The following values are all machine-learning estimates of the named functional's results, rather than calculations or measurements. Some random noise has been added.

Evaluating the association energy (positive = bound) for neutral pair from neutral constituents for Te replacing S adjacent to O replacing S in zinc-blende ZnS with ML-HSE06 gives 0.6 eV.
Using ML-HSE06, we find that the E_bind for neutral pair from neutral constituents (positive means attraction) for the Sn–Ru complex (Sn_Cd–Ru_i) in cubic cadmium(II) telluride is 0.7 eV.
Note that the ML-HSE06 binding energy (neutral pair relative to its separate neutral parts, positive if bound) for monolayer WSe$_{2}$ containing one cobalt atom adsorbed on the sheet and one silver atom adsorbed on the sheet as nearest neighbours is about 1.69 eV.
For v(Ca)–Cr(i) in fluorite calcium fluoride, the binding energy (positive if they attract) (between neutral defects) at the ML-HSE06 level of theory is 10.7 eV.
When the Sc–Si complex (Sc_i–Si_O) in θ-aluminium oxide is treated with ML-HSE06, the binding energy (positive if they attract) (between neutral defects) is about 3.26 eV.
For the nearest-neighbour pair of one sodium atom in place of a host W atom and titanium occupying one W site in monolayer WSe$_{2}$, the neutral complex binding energy at the ML-HSE06 level of theory is about 1.0 eV.
The ML-HSE06 value of the pairing energy (positive if bound) for neutral pair from neutral constituents for N at an interstitial site adjacent to substitutional Br on the Sb site in zinc-blende gallium antimonide (F-43m) is 1.3 eV.
At the ML-HSE06 level, the E<sub>b</sub> for neutral pair from neutral constituents (energy released on pairing) for the complex formed by hydrogen substituting for sulfur and a lithium interstitial in 2H-moly disulfide is 1.2 eV.
With the ML-HSE06 functional, the binding energy (neutral pair from neutral constituents, positive = bound) for the Cr-Ta pair (Cr_Be–Ta_Be) in wurtzite beryllia works out to 1.6 eV.
Here the pairing energy for neutral defects (isolated defects minus complex) for interstitial Cl next to interstitial Sc in cubic BAs (F-43m) is given by ML-HSE06 as 1.3 eV.
